Output of a DFT surrogate for known or invented materials (not calculations)

Task: estimate the ML-r2SCAN meta-GGA result for Ca6CoN5 (space group P63/mcm).
Answer: r2SCAN electronic dielectric constant 5.75

Q: What does ML-r2SCAN meta-GGA give for 6H-Ba3ZnSb2O9?
A: The r2SCAN electronic dielectric constant is 3.92.

Task: estimate the ML-r2SCAN meta-GGA result for Sm3Y5O12 (space group P1).
Answer: ε∞ 3.80

Q: What does ML-r2SCAN meta-GGA give for ordered Cs0.5Rb1.5BeF4 (space group I4/mcm)?
A: The ε∞ is 2.03.

Q: What does ML-r2SCANh give for Ca3Sc8ZnSn4O24 (space group P-1)?
A: The ε∞ is 3.82.

Task: estimate the ML-HSE06 hybrid DFT result for Ra2NpN3 (space group Cmme).
Answer: ε∞ 7.16

Q: What does ML-HSE06 hybrid DFT give for VAs(PO4)2 (space group R-3m)?
A: The ε∞ is 3.30.

Task: estimate the ML-r2SCAN meta-GGA result for Cs2RbZrOF5 (space group I4mm).
Answer: r2SCAN electronic dielectric constant 2.34